Surrogate-model predictions

Task: estimate the ML-estimated HSE06 result for an As_O substitution paired with sodium substituting for hafnium in m-HfO2.
Answer: association energy for As_O(+1) + Na_Hf(-3) → As_O–Na_Hf(-2) 1.75 eV

Task: estimate the surrogate HSE06 result for the As_N-Li_Al pair in wurtzite AlN (P63mc).
Answer: reaction energy gain for As_N(+3) + Li_Al(+1) → As_N–Li_Al(+4) 5.48 eV

Q: What does surrogate HSE06 give for a complex of a C_Al substitution and Sn on the Al site in corundum (Al2O3) (remark: shallow levels aren't counted)?
A: The E(-3/-4) − E_VBM is 6.58 eV.

Task: estimate the ML-HSE06 result for O migration by the vacancy mechanism in AlAs (F-43m) (zinc-blende, on As's site, paired with a vacancy of As, charge -2).
Answer: energy barrier for diffusion (excluding formation) 2.71 eV

Task: estimate the ML-estimated HSE06 result for the Ca_Mg-H_i pair in MgO (Fm-3m).
Answer: neutral binding energy 0.12 eV

Task: estimate the ML-predicted r2SCAN result for Br_i carrying total charge -1 in GaSb (zinc-blende).
Answer: migration enthalpy 0.99 eV

Task: estimate the ML-HSE06 result for one Na atom in an interstitial position and interstitial H side by side in diamond cubic Si.
Answer: binding energy at E_F = mid-gap 0.55 eV

Q: What does ML-estimated HSE06 give for the In_B-Ni_i complex in BN (F-43m) (remark: shallow levels aren't counted)?
A: The ε(+2/+1) − E_V is 0.91 eV.

Task: estimate the ML-estimated HSE06 result for substitutional F on the O sublattice paired with substitutional P on the Ti sublattice in anatase (TiO2) (remark: shallow levels aren't counted).
Answer: (+2/0) level measured from the valence band maximum 3.51 eV

Q: What does ML-predicted HSE06 give for a vacancy left by a missing Si atom and La occupying one Zr site on neighbouring sites in ZrSiO4 (I41/amd) (remark: shallow levels aren't counted)?
A: The -2/-4 level relative to the VBM is 3.42 eV.

Task: estimate the ML-estimated r2SCAN result for mobile interstitial Hf in the +2 charge state in 3C-SiC.
Answer: migration energy 1.91 eV

Task: estimate the ML-HSE06 result for substitutional Si on the Ga site and Ca on the In sublattice side by side in InGaZnO4 (P2/m) (an ordered alloy).
Answer: binding energy (Fermi level at mid-gap) 0.43 eV

Q: What does ML-HSE06 give for a complex of an extra, interstitial hydrogen atom and a potassium atom at an interstitial site in 2H-WSe2 (remark: shallow levels aren't counted)?
A: The transition level above valence band (+1/0) is 1.26 eV.

Task: estimate the surrogate HSE06 result for cadmium in place of one zirconium atom paired with strontium substituting for zirconium in monoclinic ZrO2.
Answer: pair binding energy at total charge -1 1.13 eV

Q: What does ML-estimated HSE06 give for Si substituting P and migrating via a P vacancy with charge -2 in zinc-blende GaP?
A: The migration energy is 2.89 eV.

Task: estimate the ML-HSE06 result for a vacancy on the Zr sublattice directly beside a single Li interstitial in HfZrO4 (Pc) (an ordered alloy) (remark: shallow levels aren't counted).
Answer: position of the +1/0 level above the VBM 1.33 eV

Q: What does estimated r2SCAN give for H migration by the interstitial mechanism in LaAlO3 (R-3c) (rhombohedral, charge -1)?
A: The migration barrier is 0.93 eV.

Q: What does ML-estimated HSE06 give for the 1NN complex of the Ge vacancy with the Li interstitial in rutile GeO2?
A: The binding energy of the +1 complex is 1.51 eV.

Q: What does ML-estimated DFT-HSE06 give for a complex of Nb replacing Si and a vanadium interstitial in β-Si₃N₄?
A: The association energy for Nb_Si⁻ + vanadiumᵢ⁻ → (Nb_Si-vanadiumᵢ)²⁻ (positive = bound) is 1.63 eV.

Q: What does estimated HSE06 give for one Ta atom in place of a host Ga atom and the N interstitial on neighbouring sites in wurtzite GaN (P63mc)?
A: The binding energy of the +1 complex is 2.13 eV.

Task: estimate the estimated r2SCAN result for Se(O) diffusing via V(O), q = 0 in bixbyite In2O3.
Answer: migration energy 2.87 eV

Q: What does ML-HSE06 give for the nearest-neighbour configuration of the P_O substitutional defect and the Hf_Si substitutional defect in α-quartz SiO2 (remark: shallow levels aren't counted)?
A: The +5/+4 thermodynamic level (from VBM) is 0.36 eV.

Q: What does estimated HSE06 give for S on O's site next to interstitial F in wurtzite ZnO?
A: The pair binding energy (S_O(+2) + F_i(+1) → S_O–F_i(+3)) is 2.16 eV.

Q: What does estimated HSE06 give for As at a Si site paired with Ga replacing a Ge atom in zinc-blende SiGe (an ordered alloy)?
A: The binding energy with pair and constituents neutral is 1.71 eV.

Task: estimate the ML-HSE06 result for Sc substituting for Ga next to a single Li atom replacing Ga in β-Ga2O3 (C2/m).
Answer: binding energy of the pair in charge state 0 0.18 eV

Q: What does surrogate r2SCAN give for Se on O moving with a neighbouring V_O in the +2 charge state in LiTaO3 (R3c) (rhombohedral)?
A: The long-range migration barrier is 2.43 eV.

Task: estimate the ML-HSE06 result for the Sn_Si substitutional defect and substitutional Mo on the Si site side by side in orthorhombic Si2N2O.
Answer: binding energy for E_F pinned at the valence band's top 0.12 eV

Q: What does surrogate r2SCAN give for interstitial vanadium diffusion in zinc-blende SZn (q=0)?
A: The migration barrier is 1.11 eV.

Task: estimate the ML-estimated HSE06 result for one N atom in place of a host O atom in the first coordination shell of substitutional Si on the O site in hexagonal La2O3 (P-3m1).
Answer: pair binding energy for a Fermi level at mid-gap 2.4 eV

Q: What does ML-estimated r2SCAN give for the interstitial Sb atom [+5] in CaF2 (fluorite-type)?
A: The activation energy for migration is 2.97 eV.

Q: What does surrogate HSE06 give for the Ba_In-N_P pair in zinc-blende InP (F-43m)?
A: The binding energy, neutral complex from neutral partners is 0.76 eV.

Q: What does surrogate HSE06 give for substitutional Sn on the C site next to Te occupying one C site in diamond?
A: The E_B (neutral) is -1.21 eV.